Surrogate-model predictions (not calculations)

[ML-r²SCAN+rVV10 with HSE06 band edges] Os(0001)–1L BiOI interface (remark: this method failed a lab check): electron injection barrier = -0.5 eV
[ML-r²SCAN+rVV10 with HSE06 band edges] NbSe2–1L HfSe2 interface (remark: this method failed a lab check): electron injection barrier = 0.9 eV
[ML-r²SCAN+rVV10 with HSE06 band edges] monolayer ZrSe2 on ZrTe2 (remark: this method failed a lab check): electron injection barrier = 0.3 eV
[ML-r²SCAN+rVV10 with HSE06 band edges] ZrC(100)–1L HfS2 interface (remark: this method failed a lab check): electron injection barrier = 0.2 eV